Properties predicted by machine learning (not simulated directly).

compound & space group & case & theory & remark & result \\
\hline
TiH$_{2}$(101) on top of InPO$_{4}$(010) & - & - & ML-r2SCAN+rVV10 & this method failed a lab check & work of separation 1.40 J/m² \\
Zn$_{2}$HfO$_{4}$(110) surface & P4$_{1}$22 & from the bulk band edges & ML-r2SCAN & - & ionization potential 6.36 eV \\